the YScO3(100)/BaHCl(001) heterojunction was studied in ML-r²SCAN+rVV10 with HSE06 band edges, where its CBO (YScO3 relative to BaHCl) equals 1.14 eV.
InGe7As2 (space group I4mm, tetragonal) was studied in ML-r²SCAN+rVV10, where its N(EF) equals 0.197 per eV per atom.
Within ML-r2SCAN meta-GGA, EuGa (space group Cmcm) is found to have a D(EF) of 1.12 per eV per atom.
Within ML-r²SCAN shifted to the HSE06 gap, Y2AsH3 (space group C2/m, monoclinic) is found to have a direct-transition absorption coefficient α(589 nm) of 16.5 per μm.